Estimates for ideal, clean interfaces

ML-r2SCAN+rVV10 gives a fcc lead(111)/cubic titanium nitride (100) junction an ideal work of separation of 0.85 J m⁻².